Provenance: each value below was estimated by a machine-learned model emulating the named method, and none was calculated or measured. Some random noise has been added.

Here the pairwise binding energy for the nearest-neighbour configuration of substitutional B and Nb on a host lattice site in germanium (remark: all defects neutral) is given by surrogate HSE06 as 0.60 eV.
Turning to S substituting for Si as a nearest neighbour of Ru at an interstitial site in SiGe, the surrogate HSE06 binding energy (cost of moving the two defects far apart, all species neutral) amounts to 0.64 eV.
The surrogate HSE06 trap binding energy (last interstitial only, all species neutral, positive if trapped) for the defect in germanium made by adding an interstitial Au atom to a vacancy whose nearest neighbours include four Sn is about 3.16 eV.
Surrogate HSE06 complex binding energy (sum of the two neutral formation energies minus that of the neutral pair) for a substitutional Cr atom as a nearest neighbour of the C-on-Si substitution in Si: about 0.85 eV.
For the Zn2V complex in Si (Fd-3m) (remark: all defects neutral), the overall binding energy at the surrogate HSE06 level of theory is 3.7 eV.
The short answer is that the surrogate HSE06 neutral-pair binding energy for the Ru interstitial next to Ni at an interstitial site in Si (Fd-3m) is about 1.4 eV.
The surrogate HSE06 functional places the interstitial detachment energy (cost of moving the added interstitial far from the cluster, all species neutral) for the vacancy-centred Mg2V cluster in Ge with an interstitial Mn atom attached at about 2.25 eV.
Method: surrogate HSE06; property: pairing energy (isolated neutral defects minus neutral pair, positive if bound); structure: H at a site normally held by Ge in the first coordination shell of the N_i defect in SiGe, ordered as zinc blende (the real alloy is random); value: about 3.50 eV.
Question: For a complex of a single F atom replacing Ge and B on the Ge sublattice at nearest-neighbour separation in germanium, what is the binding energy (energy released when two neutral defects form a neutral pair) in surrogate HSE06? Answer: 0.5 eV.
Based on surrogate HSE06, the total binding energy (neutral cluster relative to all its separate neutral parts, positive if bound) for the vacancy-dopant cluster BeSe2V in Ge (Fd-3m) is estimated at 4.66 eV.
Based on surrogate HSE06, the neutral-pair binding energy for the nearest-neighbour pair of one Li atom in place of a host Si atom and the H-on-Ge substitution in SiGe is estimated at 2.1 eV.
[surrogate HSE06] The binding energy for a defect pair in Si with interstitial Pd next to Ag on the Si sublattice (remark: all defects neutral) is about 1.3 eV.
Result for a complex of a single Sr atom replacing Ge and the Bi_Si substitutional defect at nearest-neighbour separation in SiGe, ordered as zinc blende (the real alloy is random) (remark: all defects neutral), surrogate HSE06 level, pair binding energy: 1.70 eV.
